Learned estimates of DFT results for possibly hypothetical materials (not first-principles results)

With ML-DD-RSH-CAM, we obtain for Ta on Y's site in YTaO4 (I41/a) (remark: further charges may be stable) an acceptor ionization energy (0/−) of 6.40 eV.